Calculated results with some random noise added

* α-quartz SiO2, nearest-neighbour pair of the C_Si substitutional defect and P on the Si sublattice: approximate HSE06 neutral complex dissociation energy 0.96 eV
* HfZrO4 (space group Pc), La at a Hf site beside C substituting for O, an ordered alloy: approximate HSE06 binding energy of the complex formed via C_O(0) + La_Hf(-1) → C_O–La_Hf(-1) 0.48 eV
* h-BN (space group P63/mmc), Be atom occupying a B site paired with a missing B atom: approximate HSE06 (remark: Be_B–v_B(-4) may not be converged; Be_B–v_B can rearrange into a lower defect; v_B(-3) may not be converged; v_B can rearrange into a lower defect) complex binding energy for total charge -4 -1.65 eV
* monoclinic HfO2 (space group P21/c), W on Hf's site next to a vacancy of O: approximate HSE06 location of ε(+3/+2) above the valence band edge 3.03 eV
* silicon, N_i, q = -1: approximate r2SCAN migration enthalpy (in all three dimensions) 0.78 eV
* SiC, vacancy-mediated B_C (V_C partner) carrying total charge +1, 4H: approximate HSE06 kinetic barrier to long-range diffusion (within the (0 0 1) plane) 4.95 eV
* α-Al2O3, Ga on Al's site next to La on Al's site: approximate HSE06 energy lowering upon pairing, Ga_Al(0) + La_Al(0) → Ga_Al–La_Al(0) 0.09 eV
* bulk 2H-WSe2, Mo-on-W substitution immediately neighbouring the V_W defect: approximate HSE06 E_C − ε(-1/-2) 0.67 eV
* MgO, N interstitial [-1], rock-salt: approximate HSE06 migration barrier (in all three dimensions) 1.08 eV
* Ga2O3 (space group C2/m), -1 state of interstitial Cl, β-phase: approximate r2SCAN kinetic barrier to long-range diffusion (along [0 1 0]) 0.2 eV
* m-ZrO2, lanthanum replacing a zirconium atom paired with magnesium on the zirconium site: approximate HSE06 (remark: the host may rearrange around La_Zr–Mg_Zr(0); the host may rearrange around La_Zr–Mg_Zr(-1)) E(0/-1) − E_VBM 1.24 eV
* wurtzite GaN (space group P63mc), one P atom in place of a host N atom and the Ga monovacancy side by side: approximate HSE06 (remark: P_N–v_Ga(0) can rearrange into a lower defect; P_N–v_Ga can rearrange into a lower defect) ε(0/-1) measured down from the conduction band edge 1.74 eV
* AlAs, H on interstitial sites [-1], zinc-blende: approximate r2SCAN diffusion barrier (in all three dimensions) 1.38 eV
* bixbyite Sc2O3, V_O vacancy next to a H_i interstitial: approximate HSE06 (remark: the atom fills the vacancy) binding energy of the +1 complex 3.25 eV
* germanium, Mn interstitial carrying total charge +2, unpaired electrons: 5: approximate r2SCAN migration enthalpy (in all three dimensions) 0.45 eV